Formula  Space group  Case  Functional  Remark  Result
amorphous Si46Sb29Te25  -  -  an ML model of a learned potential  -  density 4.7 g/cm³
P63/mmc MoTe2(0001) on I4/mmm Ca4P2O(001)  -  -  ML-r2SCAN+rVV10  this method failed a lab check  work of separation 0.5 J/m²
CaGa2Ge2O8  P21/c  interstitial O, in the growth that favours it most  ML-r2SCAN with HSE06 band edges  further charges may be stable  formation energy with Fermi level in mid gap 2.9 eV
HgC12F23  P-1  -  ML-r2SCAN, quasi-harmonic to first order  -  mean linear thermal expansion at 300 K by r2SCAN 28 10⁻⁶/K
(101)-oriented Mg2HgS3 surface  Cc  -  ML-r2SCAN  -  ionization potential 6.4 eV
Zn2WO4  C2/c  N_O center, growth conditions most conducive to defect formation  ML-r2SCAN with HSE06 band edges  further charges may be stable  formation energy with Fermi level in mid gap 0.5 eV
Ba2CaAl2As4  C2/m  Pt on Ca's site  ML-r2SCAN+rVV10 with HSE06 band edges  further charges may be stable  transition level above valence band (0/-1) 0.5 eV
bilayer NbCoTe2  -  -  ML-r2SCAN+rVV10  this method failed a lab check  work of separation 0.37 J/m²
(20-21)-oriented Mn2Fe surface  P-62m  -  ML-r2SCAN  -  surface energy 1.9 J/m²
La3IrSn  Pnma  -  ML-r2SCAN  -  bulk modulus 52 GPa
amorphous arsenic-tellurium-selenium (9 at.% As, 16 at.% Te and 75 at.% Se)  -  -  ML-r2SCAN+rVV10  a learned potential made the glass  formation energy 0.1 eV/atom
Na6As2Se3S3  P1  -  ML-r2SCAN+rVV10  -  mean lattice thermal conductivity with one isotope of each element at 300 K by the Boltzmann equation in r2SCAN 0.8 W/(m K)
(010)-oriented Co6IrPt5 surface  Cmmm  -  ML-r2SCAN  -  work function 5.0 eV
Sr23CaHf4O32  Cm  -  ML-r2SCAN0  -  static dielectric constant 13
a-Ca0.9Mg0.1O in contact with GaN  -  -  ML-r2SCAN with hybrid band edges  a learned potential made the glass; this method failed a lab check  electron barrier 1.0 eV
MgBeO2  Pmn21  -  ML-r2SCAN, quasi-harmonic to first order  -  mean linear thermal expansion at 300 K by r2SCAN 6 10⁻⁶/K
(301)-oriented CaCo2B2N surface  I4/mmm  -  ML-r2SCAN  -  surface energy 1.7 J/m²
Sr4Ca6Mn2Zn3Si15  Imm2  -  ML-r2SCAN  -  plasma frequency 1.8 eV
TiS3 monolayer on a MoSi2(110) electrode  -  -  ML-r2SCAN+rVV10 with HSE06 band edges  this method failed a lab check  electron barrier 0.2 eV
Tl2Ag2CeSe4  C2/m  -  ML-r2SCAN+rVV10  -  mean electron effective mass 29 electron masses
bilayer Fe(OH)2  -  -  ML-r2SCAN+rVV10  this method failed a lab check  work of separation 0.59 J/m²
a-Si0.9Mg0.1O1.16N0.5 in contact with SiGe  -  -  ML-r2SCAN with hybrid band edges  a learned potential made the glass; this method failed a lab check  electron barrier 2.9 eV
AlB2O4  Pbca  -  ML-r2SCAN+U  -  mean electron effective mass 2.3 electron masses
amorphous tantalum-nickel (69 at.% Ta and 31 at.% Ni)  -  -  ML-r2SCAN  a learned potential made the glass; the modulus is about 15% above a fully relaxed glass's  Young's modulus 144 GPa
Lu4Mg12Sb2Te3O18  C2/m  -  ML-r2SCAN  -  static dielectric constant 18
CsSnAs  P6_3mc  As_Cs center  ML-r2SCAN with HSE06 band edges  further charges may be stable  transition level above valence band (+1/0) 0.1 eV
ScSiSe  P-3m1  -  ML-r2SCAN+rVV10  -  shear modulus 25 GPa
amorphous lanthanum-silicon-tellurium (30 at.% La, 49 at.% Si and 21 at.% Te)  -  -  ML-r2SCAN  a learned potential made the glass  static dielectric constant 21
SrAu4Se7  Pmmn  -  ML-r2SCAN+rVV10  -  formation energy -0.4 eV per atom
a-Si26.4Al8Ca3.8O48.2N13.6  -  -  ML-r2SCAN+rVV10  a learned potential made the glass  Young's modulus 107 GPa
Ag2ScAlO4  I-4  -  ML-r2SCAN  -  mean electron effective mass 0.5 electron masses
amorphous calcium-niobium (53 at.% Ca and 47 at.% Nb)  -  -  ML-r2SCAN  a learned potential made the glass; the modulus is about 15% above a fully relaxed glass's  Young's modulus 29 GPa